Surrogate-model predictions

According to surrogate r2SCAN+rVV10, the RuP2 (010)/CuInSe2 (101) interface has a work of separation of 0.86 J/m².

At the surrogate r2SCAN+rVV10 level, I41md TaP(001) on P4/nmm ZrSiS(001) shows a work of separation of 2.58 J/m².

According to surrogate r2SCAN+rVV10, the Os (10-11)/Mo3Al2C (100) interface has a work of separation of 5.35 J/m².

According to surrogate r2SCAN+rVV10, the ZrSi2 (021)/MgI2 (0001) interface (remark: this method failed a lab check: work of separation) has a work of separation of 0.27 J/m².

At the surrogate r2SCAN+rVV10 level, the Sn (100)/Ag2SiS3 (10-1) interface (remark: this method failed a lab check: work of separation) shows a work of separation of 0.53 J/m².

At the surrogate r2SCAN+rVV10 level, Fd-3m HfMo2(110) on Fm-3m YB12(110) shows a work of separation of 6.14 J/m².

According to surrogate r2SCAN+rVV10, the Ti (10-10)/BaNbO3 (100) interface has a work of separation of 3.11 J/m².

According to surrogate r2SCAN+rVV10, the CoSn (0001)/Al (100) interface has a work of separation of 3.57 J/m².